# Approximate values from a learned model (not calculations)

[ML-r2SCAN with HSE06 band edges] CaLaCuS₂O₅ in P4/nmm, No. 129, V_La center, at the chemical potential limit most favorable to the defect (remark: further charges may be stable): energy of defect formation with the Fermi level at the gap centre = 0.19 eV
[ML-r2SCAN] amorphous Al₂O₃ with a crystalline Zr₃WN₄ metal gate, with 2 interfacial O atoms per nm² (remark: a learned potential made the glass; this method failed a lab check): effective metal work function = 3.82 eV
[ML-r2SCAN with HSE06 band edges] YB₁₂/diamond(110) interface (remark: this method failed a lab check): φBn = 4.49 eV
[ML-r2SCAN+rVV10] monolayer PdSe₂ in contact with AuAl₂(111): unrelaxed work of adhesion = 2.08 J/m²
[ML-r2SCAN with HSE06 band edges] PdGa on AlGaN2(000-1) (remark: this method failed a lab check): φBn = 2.49 eV
[ML-r2SCAN+rVV10 with HSE06 band edges] interface between AgMg(110) and Al₂O₃(0001) (corundum structure): φBn = 3.60 eV
[ML-r2SCAN+rVV10] 2L-CrPSe₄ (remark: this method failed a lab check): energy per unit area required to separate the layers = 0.266 J/m²
[ML-HSE06] potassium chromium tin selenide (KCrSnSe₄) in Pm, No. 6: predicted bandgap = 1.27 eV
[ML-r2SCAN] non-crystalline 87SiO₂-6.8Y₂O₃-5.1La₂O₃-1.1Sc₂O₃ (mol%) (remark: a learned potential made the glass): energy of formation per atom = -3.10 eV atom⁻¹
[ML-RPBE] V₅S₂N₃(0001) in R3̄m, No. 166: adsorption energy of atomic nitrogen at the GGA-RPBE level = -0.68 eV
[ML-r2SCAN] TlAsO₂ in Ama2, No. 40: average electron effective mass = 0.61 m₀
[ML-r2SCAN+rVV10 with HSE06 band edges] RbSmSe₂(0001) covered by MgS(100) (remark: 4f levels left out): band offset VBM(MgS) − VBM(RbSmSe₂) = -3.51 eV
[ML-r2SCAN] non-crystalline 59.1La₂O₃-22.7Al₂O₃-12.7ZrO₂-5.5TiO₂ (mol%) (remark: a learned potential made the glass): static dielectric constant = 21.8
[ML-r2SCAN+rVV10] titanium manganese telluride (TiMnTe₂) in Fd3̄m, No. 227: predicted bandgap = 0.00 eV
[ML-r2SCAN+rVV10 with HSE06 band edges] RhTe(101̄0) contact on SrSnO₃(010), coincidence cell 3 (remark: this method failed a lab check): φBn = 1.33 eV
[an ML model of a learned potential] non-crystalline 53.8TiO₂-17Ta₂O₅-29.2SiO₂ (mol%): mass per unit volume = 4.50 g/cm^3